Surrogate-model predictions

[ML-predicted r2SCAN+rVV10] cubic BaSnO3 (100) on an orthorhombic PdP2O6 (010) substrate: work of interfacial separation = 0.76 J m⁻²
[ML-predicted r2SCAN+rVV10] cubic Co2MnSi (111) on a monoclinic Ta6S (001) substrate: work of interfacial separation = 4.87 J m⁻²
[ML-predicted r2SCAN+rVV10] La (001)/CaWO4 (001) (remark: this method failed a lab check: a work of adhesion's change between two substrates): work of separation (WoS) = 1.17 J m⁻²
[ML-predicted r2SCAN+rVV10] L10 NbIr (101) on a rhombohedral GaF3 (0001) substrate (remark: this method failed a lab check: work of separation): work of interfacial separation = 2.18 J m⁻²
[ML-predicted r2SCAN+rVV10] monoclinic NbSb2 (001) on an orthorhombic BaI2 (101) substrate (remark: this method failed a lab check: work of separation): work of interfacial separation = 0.75 J m⁻²
[ML-predicted r2SCAN+rVV10] Pm-3m PrMg(110) on Pnma SrGd2O4(001) (remark: this method failed a lab check: work of separation): work of interfacial separation = 1.48 J m⁻²
[ML-predicted r2SCAN+rVV10] K (110)/Mo2N (101) (remark: this method has passed no lab check, and failed one on pairs that react): work of separation (WoS) = 1.37 J m⁻²
[ML-predicted r2SCAN+rVV10] trigonal TiTe2 (0001) on a rhombohedral AlF3 (01-12) substrate (remark: this method failed a lab check: work of separation): work of interfacial separation = 0.18 J m⁻²
[ML-predicted r2SCAN+rVV10] Pm-3m MgAu(110) on P42/mnm ZnSb2O6(100) (remark: this method failed a lab check: work of separation): work of interfacial separation = 2.21 J m⁻²
[ML-predicted r2SCAN+rVV10] cubic Ir (110) on a trigonal GaPO4 (10-12) substrate (remark: this method failed a lab check: work of separation): work of interfacial separation = 1.89 J m⁻²
[ML-predicted r2SCAN+rVV10] rhombohedral KLaO2 (10-14) on a rhombohedral NaScO2 (0001) substrate: work of interfacial separation = 0.68 J m⁻²
[ML-predicted r2SCAN+rVV10] fcc Cu (110) on a fcc Al (110) substrate: work of interfacial separation = 3.12 J m⁻²
[ML-predicted r2SCAN+rVV10] Fm-3m TiN(100) on P4/mbm Mo3B2(201): work of interfacial separation = 2.33 J m⁻²
[ML-predicted r2SCAN+rVV10] cubic TmAu (100) on a hexagonal FeSn (10-10) substrate: work of interfacial separation = 2.85 J m⁻²
[ML-predicted r2SCAN+rVV10] body-centered tetragonal In (101) on a delafossite PtCoO2 (11-20) substrate: work of interfacial separation = 2.13 J m⁻²
[ML-predicted r2SCAN+rVV10] P63/mmc TaS2(0001) on Im-3m Cs(111): work of interfacial separation = 1.33 J m⁻²